Approximate values: calculated results with some random noise added.

[approximate HSE06 with spin–orbit coupling] The conduction-band offset (Mg0.3125Zn0.6875O minus ZnO) for a zinc oxide/MgZnO (Mg fraction 0.3125) heterostructure, strained to ZnO (10−10) is 0.5 eV.
Within the approximate HSE06 with spin–orbit coupling approximation, the electron Schottky barrier shift ΔφBn for selenium substituted for silicon at site 3 (next to 1 Ge and 3 Si) in atomic plane 5 of wide sample 3 of an amorphous Ti0.50(Si,Ge)0.50 contact on Si0.5Ge0.5 takes the value -0.7 eV.
Approximate r2SCAN with HSE06 band edges | a Sc3FeC4/3C-SiC(001) stack (remark: this method failed its lab check) | φBp | about 1.90 eV
The approximate DFT-r2SCAN data give the maximum saddle-point energy of jumps in which the solute moves for diffusion of the Ca_Sc-V_Sc complex in bixbyite Sc2O3 (Ia-3, No. 206, -4 charge state) (remark: The guest and the vacancy have formal charges of one sign, so they may repel, and be kept together only by the definition) as 1.27 eV.
Next is the Ge_Y–Ge_Y complex in C-type Y2O3, where approximate DFT-r2SCAN puts the metastable (+2/+1) thermodynamic transition level above the valence band edge at 3.1 eV.
Approximate r2SCAN with HSE06 band edges | C49-TiSi2 on SiGe(001) | φBp | about 0.41 eV
The approximate DFT-HSE06 prediction for the ΔEm for migration in the (0 0 1) plane of N interstitial migration in tetragonal SnO (P4/nmm, No. 129, -1 charge state) (remark: In r2SCAN a form with the displaced host atom further from the guest, or the host further rearranged, lies up to 0.5 eV below the lowest compact form) is about 1.81 eV.
The approximate DFT-HSE06 data give the Eb (energy released on pairing) for neutral pair from neutral constituents for the La_Hf–H_i complex in HfSiO4 (I41/amd, No. 141) as 5.96 eV.
Applied to the B_Si–O_N complex in Si2N2O (Cmc21, No. 36), approximate DFT-r2SCAN gives the metastable (0/-1) thermodynamic transition level above the valence band edge as about 5.71 eV.
Based on approximate r2SCAN+rVV10, the work of separation for tetragonal rubidium tetrafluoroaluminate (100)/trigonal hafnium disulfide (0001) is estimated at about 0.5 J/m².
The approximate DFT-r2SCAN functional places the intergranular segregation free energy for the Ru(In) alloy at 400 K at about -0.7 eV.
